These calculated values have been blurred a little, so none is exact.

With exchange and correlation described by approximate r²SCAN+rVV10 with HSE06 band edges, the CBO (BaTiO3 − ZnS) for P4mm BaTiO3(100) on F-43m ZnS(110) is about 0.38 eV.
The approximate r²SCAN+rVV10 with HSE06 band edges prediction for the CBO (Cs2ZrCl6 − GeO2) of Fm-3m Cs2ZrCl6(110) on P42/mnm GeO2(100) is 2.53 eV.
Using approximate r²SCAN+rVV10 with HSE06 band edges, we find that the CBO (BaWO4 − LaInO3) for BaWO4(001) (I41/a) on a LaInO3(100) (Pnma) substrate is about 0.52 eV.
The approximate r²SCAN+rVV10 with HSE06 band edges value of the CBO (NbFeSb − ZnSb) for NbFeSb(110) (F-43m) on a ZnSb(010) (Pbca) substrate is 0.31 eV.
In this work, the CBO (Ca3BiN − K2Te) for Ca3BiN(110) (Pm-3m) on a K2Te(110) (Fm-3m) substrate at the approximate r²SCAN+rVV10 with HSE06 band edges level is 0.84 eV.
Using approximate r²SCAN+rVV10 with HSE06 band edges, we find that the CBO (NiTiO3 − InF3) for NiTiO3(0001) (R-3) on an InF3(0001) (R-3c) substrate is 0.91 eV.
If you need the CBO (ZnSiAs2 − InGaN2) for ZnSiAs2(100) (I-42d) on an InGaN2(100) (Pmc21) [wurtzite (11-20)] substrate, approximate r²SCAN+rVV10 with HSE06 band edges gives about 1.16 eV.
The CBO (SrH2 − Si3N4) obtained with approximate r²SCAN+rVV10 with HSE06 band edges for SrH2(001) (Pnma) on a Si3N4(0001) (P63/m) substrate is about -2.59 eV.
Turning to ZrO2(001) (P42/nmc) on an Au2O3(110) (Fdd2) substrate, the approximate r²SCAN+rVV10 with HSE06 band edges CBO (ZrO2 − Au2O3) amounts to about 1.73 eV.
We consider BeSe(100) (F-43m) on a BeO(10-10) (P63mc) substrate, for which the approximate r²SCAN+rVV10 with HSE06 band edges CBO (BeSe − BeO) is about -2.54 eV.
Question: For GeTe(11-20) (R3m) on a SrHfO3(010) (Pnma) substrate, what is the CBO (GeTe − SrHfO3) in approximate r²SCAN+rVV10 with HSE06 band edges? Answer: -1.71 eV.
With exchange and correlation described by approximate r²SCAN+rVV10 with HSE06 band edges, the CBO (ZnSe − SiO2) for F-43m ZnSe(110) on P41212 SiO2(100) is -2.49 eV.
With approximate r²SCAN+rVV10 with HSE06 band edges, the CBO (MgWO4 − InSb) for MgWO4(010) (P2/c) on an InSb(110) (F-43m) substrate is 1.66 eV.
Density functional theory with approximate r²SCAN+rVV10 with HSE06 band edges puts the CBO (CdTe − Ba2CaWO6) for CdTe(110) (F-43m) on a Ba2CaWO6(112) (I4/m) substrate at -0.02 eV.
The CBO (Ge − Ba2ZnN2) obtained with approximate r²SCAN+rVV10 with HSE06 band edges for Ge(100) (Fd-3m) on a Ba2ZnN2(001) (I4/mmm) substrate is 0.1 eV.
Modelling P21/m Bi2In4S9(101) on P21/m In6S7(101) with approximate r²SCAN+rVV10 with HSE06 band edges, one finds that the CBO (Bi2In4S9 − In6S7) is 0.08 eV.
Approximate r²SCAN+rVV10 with HSE06 band edges puts the CBO (BaF2 − InSe) for Fm-3m BaF2(111) on P63/mmc InSe(0001) at about 5.2 eV.
